Estimates for ideal, clean interfaces

Compound & Theory & Remark & Result \\
\hline
F-43m ZrCoBi(110) on P63/mmc CuAlO2(10-10) & ML-r²SCAN+rVV10 & - & work per unit area to separate the interface into two free surfaces 0.92 J/m^2 \\
cubic CuAu$_3$(100)/tetragonal K$_2$MgH$_4$(001) & ML-r²SCAN+rVV10 & this method failed a lab check: work of separation & work per unit area to separate the interface into two free surfaces 1.04 J/m^2 \\
Pm-3m NdB6(111) on P213 PtAl(111) & ML-r²SCAN+rVV10 & - & work per unit area to separate the interface into two free surfaces 2.47 J/m^2 \\
monoclinic Bi$_2$In$_4$S$_9$(001)/tetragonal Ga$_2$AsP(112) [zincblende (110)] & ML-r²SCAN+rVV10 & - & work per unit area to separate the interface into two free surfaces 1.01 J/m^2 \\
hexagonal Zr(10-10)/trigonal CaZn$_2$As$_2$(0001) & ML-r²SCAN+rVV10 & this method failed a lab check: work of separation & work per unit area to separate the interface into two free surfaces 2.45 J/m^2 \\
YB$_6$(111)/Ga(010) interface & ML-r²SCAN+rVV10 & this method has passed no lab check, and failed one on pairs that react & reversible work per unit area to separate the interface into two free surfaces 1.22 J/m^2 \\
hexagonal Ru(10-10)/trigonal BaSb$_2$O$_6$(10-12) & ML-r²SCAN+rVV10 & this method failed a lab check: work of separation & work per unit area to separate the interface into two free surfaces 1.89 J/m^2 \\
orthorhombic Ag$_2$BaSnS$_4$(010)/trigonal CaSb$_2$O$_6$(10-11) & ML-r²SCAN+rVV10 & - & work per unit area to separate the interface into two free surfaces 0.57 J/m^2 \\